Surrogate-model predictions

C15 YRh2 (111)/monoclinic manganese phosphorus trisulfide (001) interface by ML-predicted r2SCAN+rVV10 (remark: this method failed a lab check: work of separation) -> interface separation energy 1.9 J/m2